At the ML-HSEsol level, Ge2 Mg1 Te3 (Cc, no. 9) shows a high-frequency relative permittivity of 15.6.

At the ML-hybrid DFT (HSE06) level, Cs2 O9 V4 (P4_2/m, no. 84) shows a high-frequency relative permittivity of 3.13.

At the ML-hybrid DFT (HSE06) level, Al1 Ge1 O4 Zn1 (P-6, no. 174) shows a high-frequency relative permittivity of 3.26.

According to ML-r2SCAN and PBEsol+U, CuFeSe2 (P-42m) has a high-frequency relative permittivity of 16.4.